Estimates, from a fitted model

ML-estimated formation enthalpy [eV atom⁻¹]:
Zn3S2 -0.67
P₇Mo₃ -0.52
La5V3 0.08
Ta₃Ag₅ 0.17
YAg₃Sb₄Ru -0.34
Cmcm NaBrO2F2 -1.11
Sr₃Pr₇BrO₁₃ -3.51
Cs2LiO2 -1.40